# Values estimated by a neural network for possibly hypothetical materials (not calculations)

We ran ML-r2SCAN with HSE06 band edges on substitutional Bi on the Pb site (Bi_{Pb}) in F₂O₄Pb₂S (space group C2/c) (in the growth that favours it most) (remark: further charges may be stable) and found that its defect formation energy E^f for a mid-gap Fermi level is 0.2 eV. When the Co_Cr–Cr_Co double antisite in Co₂CrN₃ (space group Imm2) (charge: 0) is calculated with ML-r²SCAN, the defect formation energy E_form of a closely spaced antisite pair is 0.9 eV. We ran ML-r2SCAN+rVV10 on a-Nb₀.₄₅Al₀.₃₂Zr₀.₁₃Si₀.₁O₂.₀₆ (remark: a learned potential made the glass) and found that its formation energy is -3.0 eV/atom. When the LaAlO₃–BaₓPb₁₋ₓTiO₃ (x = 0.5) heterointerface, coherently strained to (001)-oriented AgTaO₃ is calculated with an ML model of a dielectric-dependent hybrid + spin-orbit coupling (remark: this method failed a lab check), the conduction band offset (Ba₀.₅Pb₀.₅TiO₃ relative to LaAlO₃) is -2.0 eV. When GaN₂SnTi₄ (space group Amm2) is calculated with ML-r²SCAN, the predicted band gap is 0.0 eV. When As₂BiPZr₄ (space group P6̄m2) is calculated with ML-r²SCAN, the predicted band gap is 0.0 eV. When a neutral Se monovacancy (V_{Se}) in BLa₆Se₅ (space group C2/m) (Se-rich) is calculated with ML-r²SCAN, the formation energy is 5.0 eV. When Ca₂Al₂O₅(010) deposited on Ca₄As₂O(001) is calculated with ML-r2SCAN+rVV10 with HSE06 band edges, the valence band offset (Ca₂Al₂O₅ relative to Ca₄As₂O) is -2.9 eV.